Estimates, from a fitted model

For each compound: ML-estimated elastic stiffness constant C11 [GPa]; ML-estimated heat of formation [eV per atom]; ML-estimated total thermal conductivity [W/(m K)]
Fe$_{0.17}$Pd$_{0.83}$: 217, -0.11, 46
Ti0.75V0.25: 139, -0.01, 14
CdS0.1Te0.9: 58, -0.53, 2.1
ordered Cs$_{0.5}$Na$_{0.5}$Cl (Fm-3m, No. 225): 38.1, -2.21, 1.0
LuSi2Ni2C: 261, -0.59, 19
BiOBr$_{0.57}$Cl$_{0.43}$: 115, -1.29, 0.9
TlSrClF$_{2}$: 66, -2.84, 0.9
Ca$_{0.9}$Ba$_{0.1}$Te: 79, -1.90, 3.2
CeRu2Sn2: 166, -0.52, 14
Pd$_{3}$Zn: 199, -0.36, 56
Si$_{0.88}$Zn$_{0.12}$: 153, 0.00, 18
CPt: 284, 0.29, 25
Sb$_{1.9}$Bi$_{0.1}$Te$_{3}$ (R-3m, No. 166): 73, -0.13, 1.3
SrTi5H6O4: 231, -1.66, 3.2
Ni$_{0.94}$Cu$_{0.06}$: 266, -0.01, 140
Ti$_{2}$Eu$_{2}$Te$_{7}$: 67, -1.13, 0.73
Ca$_{0.4}$Cd$_{1.6}$NF: 166, -1.18, 2.7
CdClF (P4/nmm, No. 129): 104, -1.90, 1.9
Na2ZnCu6Ge3S14: 94, -0.56, 1.4
Sb$_{4}$Pb$_{3}$O$_{12}$: 156, -1.54, 2.6
Ag5Al: 130, -0.05, 150
Fe$_{2.9492}$Sn$_{0.9088}$Be$_{0.1363}$Ni$_{0.0057}$: 170, -0.02, 10
Ti$_{0.56}$V$_{0.44}$: 150, -0.01, 12
ZnCa$_{2}$Sb$_{2}$: 91, -0.86, 1.4
ZrTe$_{2}$O$_{8}$: 265, -1.79, 5.6
AuSn$_{3}$: 90, -0.11, 28
RuK$_{3}$Cl$_{6}$: 25.7, -1.68, 1.0
Nb$_{0.38}$Ta$_{0.62}$Se$_{2}$: 148, -0.93, 5.0
Si$_{0.9}$Co$_{5}$Ge$_{2.1}$: 291, -0.30, 11
Rh3Ga: 271, -0.36, 20
MgLiF$_{3}$: 144, -3.63, 6.8
Dy$_{4}$Fe$_{0.536}$Mn$_{0.134}$Ga$_{12}$: 142, -0.54, 18